{"compound": "Na3LiMg4Ga4O12", "space_group": "Cmm2, #35", "method": "ML-HSE06", "predicted lowest direct bandgap [eV]": 4.47}
{"compound": "Si34H30F4O12", "space_group": "P-1, #2", "method": "ML-r²SCAN+rVV10", "predicted lowest direct bandgap [eV]": 1.92}
{"compound": "SrSnTeO6", "space_group": "P312, #149", "method": "ML-HSE06", "predicted lowest direct bandgap [eV]": 4.77}
{"compound": "SrSi(BO3)2", "space_group": "R-3", "method": "ML-HSE06+D3", "predicted lowest direct bandgap [eV]": 7.85}
{"compound": "LiCdCrF6", "space_group": "P-31c, #163", "method": "ML-r²SCAN+U", "predicted lowest direct bandgap [eV]": 3.91}
{"compound": "Zn4Ti5Si4O22", "space_group": "C2/c", "method": "ML-GW (G0W0@r²SCAN)", "predicted lowest direct bandgap [eV]": 5.03}
{"compound": "YV3Zn4W2O16", "space_group": "P2/c, #13", "method": "ML-HSE06", "predicted lowest direct bandgap [eV]": 2.03}
{"compound": "Hg13H9N3O6S4", "space_group": "P-1", "method": "ML-r²SCAN+rVV10", "predicted lowest direct bandgap [eV]": 1.26}